These calculated values have been blurred a little, so none is exact.

Approximate HSE06 total energy with the impurity replacing Ge in the interior of Ge minus that with it at the main interface site for an interfacial Pb_Ge or Pb_Si defect in the Ge/Si(001) heterostructure (1.69×10¹⁴ cm⁻²): about 0.0 eV.
The short answer is that the approximate r2SCAN+rVV10 with HSE06 band edges Schottky barrier Φn for cubic RuAl(100) on top of InSe(0001) (P63/mmc) (remark: this method failed a lab check: a barrier's change between two metals on one substrate) is 0.24 eV.
Going by approximate HSE06, the barrier to long-range migration in three dimensions for W migration by the interstitial mechanism in ZnTe (F-43m, zinc-blende, charge 0, unpaired electrons: 4) (remark: The search reached its limit of time before it had tried every likely hop, so a lower path is likelier than usual) should be about 0.92 eV.
The table lists the approximate r2SCAN+rVV10 with HSE06 band edges conduction-band edge of InSe above that of Y2Ge2O7 for tetragonal Y2Ge2O7(100) covered by InSe(0001) (P63/mmc) as -1.29 eV.
At the approximate r2SCAN level, the ΔE_seg (GaAs bulk → interface) for B in place of Ga or In at the interface of In0.25Ga0.75As on GaAs(001) (1.56×10¹⁴ per cm²) is about -0.13 eV.
Approximate HSE06 + spin-orbit coupling predicts the valence-band edge of Hg0.125Mg0.875S0.9375Se0.0625 above that of GaAs for Hg0.125Mg0.875S0.9375Se0.0625/GaAs on GaAs(110) to be -1.91 eV.
Based on approximate r2SCAN with HSE06 band edges, the Schottky barrier Φp for the crystalline Ti3Tl/a-HfO2 interface, with 2 O/nm² at the interface (remark: a learned potential made the glass; doubtful) is estimated at 4.39 eV.
For a system consisting of LaOBr/GaS bilayer (remark: this method failed a lab check: barrier for holes), the approximate r2SCAN+rVV10 with HSE06 band edges valence-band edge of GaS above that of LaOBr is 1.49 eV.
Approximate r2SCAN puts the maximum saddle-point energy of jumps in which the solute moves for vacancy-assisted diffusion of substitutional Li on Mg sites in rock-salt MgO (triply negative) (remark: The guest and the vacancy have formal charges of one sign, so they may repel, and be kept together only by the definition) at about 0.61 eV.
Density functional theory with approximate r2SCAN puts the binding energy for Zn_Si^× + Ni_i^× -> (Zn_Si–Ni_i)^× (positive if bound) for a Zn–Ni defect pair (Zn_Si–Ni_i) in diamond cubic Si at about 0.8 eV.
The binding energy for N_O′ + H_i′ -> (N_O–H_i)′′ (positive if bound) obtained with approximate r2SCAN for N on O's site next to interstitial H in theta-Al2O3 (C2/m) is about -0.50 eV.
In the approximate dielectric-dependent hybrid + spin-orbit coupling description of β-Ga2O3/β-AlGaO3 on β-Ga2O3(001), the conduction-band edge of β-AlGaO3 above that of β-Ga2O3 is about 0.83 eV.
The approximate r2SCAN with hybrid band edges result for the valence band offset (barrier for holes) of the interface between a-Al0.6Nd0.4O1.09N0.27 and GaN (remark: a learned potential made the glass; 4f levels left out) is about -0.6 eV.
The approximate HSE06 functional places the binding energy for neutral defects (positive if bound) for Mg on Zn's site next to interstitial Zn in wurtzite ZnO (P63mc) (remark: Mg_Zn–Zn_i(+2) has rearranged away from the named sites) at about 0.15 eV.
Approximate r2SCAN+rVV10 puts the ideal work of separation for a film of tetragonal Ta5Si3(211) on tetragonal TaP(103) at about 3.22 J/m^2.
With approximate HSE06, the binding energy for p-type limit, EF = Ev (positive if bound) for a P dopant on a C site next to a vanadium dopant on a Si site in 4H-SiC (P63mc, no. 186) is about -0.15 eV.
